Compound  Symmetry  Case  Functional  Remark  Result
hexagonal Au₃CuDy₂In₂Ir₂  P6̄2m  neutral Dy-site vacancy, μ_Dy at the Dy-rich limit  ML-r2SCAN meta-GGA  -  formation energy 4.29 eV
orthorhombic Co₄Fe₃GaNiPt₃  Pmmm  -  ML-r2SCAN meta-GGA  -  shear modulus 85 GPa
trigonal C₃Cu₅N  P3m1  (0001) surface plane  ML-r2SCAN+rVV10  -  surface energy 0.95 J/m²
orthorhombic Al₄O₇Sn  Pmn2₁  (210) surface plane, from the bulk band edges  ML-r2SCAN meta-GGA  -  ionization energy 7.05 eV
AcZrO2N  Pnma  As on Ac's site  an ML model of the study of a defect (r2SCAN+rVV10, against HSE06's band edges)  further charges may be stable  defect's formation energy in mid-gap, under the growth that favours it 3.06 eV
monoclinic AsInSe₄Tl₂  P2/m  -  ML-r2SCAN meta-GGA  -  electronic permittivity 15.0
rhombohedral O₁₄SnTi₃Y₄  R3̄m  -  ML-r2SCAN meta-GGA  -  electron effective mass 1.96 electron masses
ErAu2 on Ge(111)  -  -  ML-r2SCAN with HSE06 band edges  this method failed a lab check; 4f levels left out  electron barrier 0.40 eV
monoclinic Cu₂NaO₆Rb₉  C2/c  -  ML-HSE06+D3  -  estimated band gap 2.49 eV
Ni2In-type barium hydride  -  -  ML-r2SCAN meta-GGA  -  formation energy -0.58 eV per atom
trigonal N₄ThTi₂Y₂  P3₁21  -  ML-r2SCAN+rVV10  -  shear modulus 96 GPa
ZrCu2In  P4/mmm  -  ML-r2SCAN meta-GGA  -  shear modulus 54 GPa
Sr8RhZn2  C2/m  -  ML-HSE06 hybrid DFT  -  estimated band gap 0.00 eV
orthorhombic Bi₃Ca₂F₂₀K₃Sr₂  Cmmm  (110) surface plane  ML-r2SCAN meta-GGA  -  ionization energy 6.86 eV
amorphous Hf57K27Ti16 oxide  -  -  ML-r2SCAN+rVV10  a learned potential made the glass  formation energy -3.43 eV/atom
KTaO3/Ba0.5Sr0.5Sn0.25Ti0.75O3 on Ba0.5Sr0.5TiO3(001)  -  -  an ML model of a dielectric-dependent hybrid + SOC  this method failed a lab check  hole barrier from the first layer into the second -0.23 eV